Estimates, from a fitted model

For each compound: ML-estimated band gap [eV]; ML-estimated average atomic volume [Å^3]
Rb2Gd2Sb2Se9 | 1.37 30
Na5AlS4 | 3.58 22
RbTb2KSe4 | 2.89 30
Ho4Ti(SO)4 | 0.99 17.1
Ba3B2SnSe8 | 1.93 28
Y0.75La0.25VO4 | 3.51 13.8
CaSm2ZnF5 | 1.49 16.2
SrCo4Se7 | 0.44 18.9
CsDyHgTe3 | 1.70 37
hexagonal CdS0.97Te0.03 (space group P6_3mc, No. 186) | 2.34 25
Cs0.9Sc0.1GaS3 | 2.81 28
K0.95Na0.05AuI4O12 | 2.64 16.1
GeP2S5.96Se0.04 | 2.71 25
YISb | 0.87 33
Ga1.72Fe0.28O3 | 3.32 10.5
Se4O | 2.03 25